Surrogate-model predictions

compound, functional, remark, work of separation [J/m²]
ZrTe₂(0001)/K₂Te(111) interface, ML-predicted r2SCAN+rVV10, this method failed a lab check: work of separation, 0.2
Ge(100)/KHoS₂(0001) interface, ML-predicted r2SCAN+rVV10, -, 0.3
Hf(0001) on GeO2(110) (rutile structure), ML-predicted r2SCAN+rVV10, this method failed a lab check: a work of adhesion's change between two substrates, 3.2
film of Ru(0001) on polar orthorhombic hafnia-type HfO₂(110), ML-predicted r2SCAN+rVV10, this method failed a lab check: a work of adhesion's change between two substrates, 2
ZrGe(010)/Pt₂Si₃(0001) interface, ML-predicted r2SCAN+rVV10, -, 2.8
Cmcm ZrSi2(001) on P-62m TaN(10-11), ML-predicted r2SCAN+rVV10, -, 2.8
Cu₃Au(100)/ZnGa₂S₄(100) interface, ML-predicted r2SCAN+rVV10, this method failed a lab check: work of separation, 1.5
Fm-3m HfC(100) on I-42d CuInSe2(110), ML-predicted r2SCAN+rVV10, this method failed a lab check: work of separation, 0.8
BaNb₄O₆(100)/HoMg(100) interface, ML-predicted r2SCAN+rVV10, -, 2.9
TaSb₂(20-1)/TiSi(110) interface, ML-predicted r2SCAN+rVV10, -, 1.7
Y₅Si₃(0001)/RuGa₂(010) interface, ML-predicted r2SCAN+rVV10, this method failed a lab check: work of separation, 3.2
Ca₄P₂O(001)/Ho₂O₂Se(0001) interface, ML-predicted r2SCAN+rVV10, -, 0.8
PdCoO₂(01-12)/LuPd(110) interface, ML-predicted r2SCAN+rVV10, -, 3.2
Ni(100)/ZrS(001) interface, ML-predicted r2SCAN+rVV10, -, 2.5
AlGaAs₂(001) [zincblende (100)]/Sb₂Se₃(100) interface, ML-predicted r2SCAN+rVV10, -, 0.4
tetragonal ZrO₂(100)/rhombohedral GeTe(11-20) interface, ML-predicted r2SCAN+rVV10, -, 0.7
AgGaTe₂(101)/CsCuO(110) interface, ML-predicted r2SCAN+rVV10, -, 0.3
TaRu(101)/Pb(100) interface, ML-predicted r2SCAN+rVV10, -, 2.2
Au(110)/Bi(0001) interface, ML-predicted r2SCAN+rVV10, -, 1.2
Ba₃P₂O₈(0001)/hexagonal MoS₂(0001) interface, ML-predicted r2SCAN+rVV10, -, 0.3
Co₂MnGe(100)/LaRh₂(111) interface, ML-predicted r2SCAN+rVV10, -, 3.2
LiTl(110)/Ga₂AsP(112) [zincblende (110)] interface, ML-predicted r2SCAN+rVV10, this method failed a lab check: work of separation, 1
film of Hf(0001) on SnO(001), ML-predicted r2SCAN+rVV10, this method failed a lab check: a work of adhesion's change between two substrates, 1.6
Pnma IrGe(011) on Fm-3m Pd(100), ML-predicted r2SCAN+rVV10, -, 3.3